Machine-learning estimates, not calculations

Task: estimate the ML-predicted r2SCAN+rVV10 result for Im-3m Mo(110) on R-3 Ba2BiSbO6(0001) (remark: this method failed a lab check: work of separation).
Answer: work of separation 1.37 J/m²

Task: estimate the ML-predicted r2SCAN+rVV10 result for Pm-3n Mo3Si(110) grown on P42/mnm CrO2(100).
Answer: work of separation 3.13 J/m²